Task: estimate the ML model of a learned potential result for glassy Ta2O5-SrO-SiO2 (molar ratio 56.2:25:18.8).
Answer: density (d) 6.07 g cm⁻³

Q: What does ML-r2SCAN meta-GGA give for an As2 Mn1 Pt1(0 1 1) slab (space group Pmn21, #31)?
A: The CO adsorption energy (r2SCAN) is -0.92 eV.

Task: estimate the ML-r2SCAN meta-GGA result for the neutral Sc vacancy in Cu1 F2 Sc1 (space group P4/mmm, #123) (Sc-rich).
Answer: formation energy 2.73 eV

Q: What does ML-RPBE give for a Bi2 Pd7 Ta3(0 0 1) slab (space group P-4m2, #115)?
A: The H adsorption energy (RPBE) is 0.00 eV.